corundum-type Mg4Nb2O9(0001)/cubic strontium zirconate (100) junction by ML-r²SCAN+rVV10 → interface dipole potential -0.59 eV
Si4Ni7Ag in P-3m1 by ML-DFT (r2SCAN) → spin polarization of the density of states at the Fermi level 1 %
MnN4RuZn2 in I-4m2 by ML-DFT (r2SCAN) → largest site-resolved magnetic moment 2.60 Bohr magnetons
monoclinic LSO(20-1)/fluorite calcium fluoride (110) stack by ML-r²SCAN+rVV10 with HSE06 band edges → Ec(Lu2SiO5) - Ec(CaF2) -0.16 eV
B2HfNiO6 in R-3 by ML-r²SCAN+U → vibrational free energy at 50 K 99.0 meV atom⁻¹
CsCu2Na3O10Se2 in C2/m by ML-r²SCAN shifted to the HSE06 gap → long-wavelength index of refraction 1.69
CaMg3Nb12 in Fm-3m by ML-DFT (r2SCAN) → absorptive part ε2 of the complex permittivity for 633 nm light 22.9
Mo3NZn3 in Fd-3m by ML-DFT (r2SCAN) → Young modulus 323 GPa
Rb2UIr2S8 in Imm2 by ML-DFT (r2SCAN) → electron DOS effective mass 11.9 m0
SrB4S7 in Pmn21 by ML-DFT (r2SCAN) → elastic anisotropy (universal index) 0.196
AlPd8Zn2 in C2/m by ML-DFT (r2SCAN) → reflectance at 550 nm 60.4 %
Eu4Nb2Pt3Se4Ti3 in P-43m by ML-r²SCAN+rVV10 → net magnetization 1.559 μB per atom